Machine-learning estimates, not calculations

formula  theory  remark  ideal work of separation [J m⁻²]
P63/mmc Ta3AlC2(0001) on Pbcn Mo2C(010)  estimated r2SCAN+rVV10  -  5.3
P6_3/mmc Ta4AlC3 (0001)/P6_3/mmc Cr2AlC (10-10) interface  estimated r2SCAN+rVV10  -  3.11
I4_1/amd WB (112)/Fm-3m Cu (110) interface  estimated r2SCAN+rVV10  -  3.34
F-43m AlP (110)/Pnma Sb2S3 (101) interface  estimated r2SCAN+rVV10  -  0.94
P6/mmm MgB2 (10-10)/P4_2/nmc HfO2 (100) interface  estimated r2SCAN+rVV10  this method failed a lab check: work of separation  2.32
P6/mmm LaGa2 (10-12)/I4_1/amd TaBO4 (110) interface  estimated r2SCAN+rVV10  this method failed a lab check: work of separation  1.59
Sc (0001) in contact with rutile-type SnO2 (100)  estimated r2SCAN+rVV10  this method failed a lab check: a work of adhesion's change between two substrates  6.07
P-3m1 TiTe2 (0001)/I4_1md NbP (001) interface  estimated r2SCAN+rVV10  -  2.11
Pm-3m YAg (110)/Pnma IrSi (101) interface  estimated r2SCAN+rVV10  -  2.98
Pt(111) on Ta2C(01−11) (anti-CdI2 structure)  estimated r2SCAN+rVV10  this method has passed no lab check, and failed one on pairs that react  4.69
Imm2 Cu2SnTe3(010) on P6222 NbSi2(0001)  estimated r2SCAN+rVV10  -  1.56
P6_3/mmc Tm (0001)/P6_3/mmc AlTi4N3 (0001) interface  estimated r2SCAN+rVV10  -  3.47
Pnnm Zr2Se(010) on P-3m1 PtTe2(0001)  estimated r2SCAN+rVV10  -  1.8
C2/m TiO (20-1)/Cmcm NiB (111) interface  estimated r2SCAN+rVV10  -  2.99
Ag (001) in contact with calcite-type CaCO3 (10−14)  estimated r2SCAN+rVV10  this method failed a lab check: a work of adhesion's change between two substrates  0.53
Pm-3m FeNi3 (111)/I4/mmm WSi2 (101) interface  estimated r2SCAN+rVV10  -  4.39
I-42d CuAlSe2 (110)/Fm-3m CdF2 (110) interface  estimated r2SCAN+rVV10  -  1.44
Fd-3m LaNi2(100) on Pm-3n Nb3Au(100)  estimated r2SCAN+rVV10  -  3.89
Immm V3B4(001) on Cmcm SrSn(001)  estimated r2SCAN+rVV10  -  2.06
Ni (111) in contact with B-terminated aluminium diboride-type MgB2 (0001)  estimated r2SCAN+rVV10  this method has passed no lab check, and failed one on pairs that react  5.08
Pt3Sn (111) in contact with A-type sesquioxide-type La2O3 (0001)  estimated r2SCAN+rVV10  this method failed a lab check: a work of adhesion's change between two substrates  1.15
F-43m CuI(110) on Fm-3m PbS(111)  estimated r2SCAN+rVV10  -  0.22
In (101) in contact with wolframite-type InTaO4 (−111)  estimated r2SCAN+rVV10  this method failed a lab check: a work of adhesion's change between two substrates  0.71
P6_3/mmc Ti2GaC (0001)/Pm-3m SrTiO3 (100) interface  estimated r2SCAN+rVV10  this method failed a lab check: work of separation  3.28
Fm-3m Au (110)/Pbcn W2C (010) interface  estimated r2SCAN+rVV10  -  3.25
Pm-3m TmMg (110)/Fd-3m HfMo2 (111) interface  estimated r2SCAN+rVV10  -  3.52
Pnma BaCu2S2 (100)/Fm-3m CdF2 (110) interface  estimated r2SCAN+rVV10  -  1.46
P63mc MgTe(10-10) on P-3m1 CaCd2P2(10-11)  estimated r2SCAN+rVV10  -  0.63
Pnnm CaCl2 (110)/I-42m Cu2HgSiTe4 (001) interface  estimated r2SCAN+rVV10  -  0.32
Pm-3m YB6 (111)/P4/mmm PdHg (101) interface  estimated r2SCAN+rVV10  -  1.95
C2/m Nb6C5 (021)/P6_3/mmc Hf (0001) interface  estimated r2SCAN+rVV10  -  4.69
Co (0001) in contact with fluorite-type NiSi2 (111)  estimated r2SCAN+rVV10  this method has passed no lab check, and failed one on pairs that react  3.54